Neural-network predictions for known or invented materials (not calculations).

- YGaO3 (C2/c), Si on Ga's site: ML-DD-RSH-CAM (remark: further charges may be stable) transition level above valence band (+1/0) 6.64 eV
- orthorhombic BaRa6SrO8 (barium radium strontium oxide) (Fmmm, no. 69), Ra_i defect: ML-HSE06 hybrid DFT (remark: further charges may be stable) transition level above valence band (+1/0) 3.19 eV
- Ca2PtTiSi2O10 (Pc), Fe on Pt's site: ML-HSE06 hybrid DFT (remark: further charges may be stable) transition level above valence band (+1/0) 0.21 eV
- cubic strontium dinitrate (Sr(NO3)2) (Pa-3, no. 205), H_i defect: ML-r²SCAN with HSE06 band edges (remark: further charges may be stable) transition level above valence band (+1/0) 3.12 eV